Estimated by a model fitted to DFT

* Bi₂Te₂Se(0001) covered by tetragonal PbTiO₃(100): ML-predicted r²SCAN+rVV10 work of separation 0.38 J m⁻²